Estimated by a model fitted to DFT

## Fd-3m MgCu2(111) on P-3m1 SrMg2N2(0001)
surrogate r²SCAN+rVV10 results
remark: this method failed a lab check: work of separation
W<sub>sep</sub>: 1.5 J/m^2